Estimates, from a fitted model

Table. ML-estimated band gap [eV].
InTeF: 1.71
FeSI: 1.61
Ge2B5BrO9: 4.37
BaSrMnReO6: 0.76
SnH5CI0.95Br2.05N2: 2.12
Tb3YO6: 4.78
Lu0.86Tb0.14VO4: 3.69
CdS0.92Ga0.08: 2.21
RbCeTe1.97Se0.03: 1.98
Mg2ScGaTe5: 1.10
Hf2Cr3Ag4BiS12: 0.88
Sc0.81Yb1.19Si2O7: 4.17
Ce2CdS4: 2.22
Cs4BiSbI12: 1.74
Cs1.5Rb0.5InBr6: 3.11
SmH3 (samarium trihydride): 2.48
Zn0.1Cd0.4In2.25Ag0.25Te4: 0.79
SmSbS4: 1.84
TlFe0.51Cu1.49Se2: 0.76
SiO1.33Te0.67: 3.69
Al0.9In0.1P3N3Br3Cl6: 3.60
K6Zn0.67Cd0.33S4: 2.99
Ba0.04Sr1.96MnGe2O7: 3.51
monoclinic NaSmP1.8As0.2S6 [P21/c, monoclinic]: 2.49
BaSb3: 0.37
K0.05Rb0.95LaW2O8: 4.25
orthorhombic Rb2ZnSe2 [Ibam, orthorhombic]: 3.37
KCaPO4: 7.66
Li2FeGeSe4: 1.58
LaZn3Sb3: 0.07
Sr2VSbO7: 3.11
rhombohedral Ga1.45Fe0.55O3 [R-3c, rhombohedral]: 2.78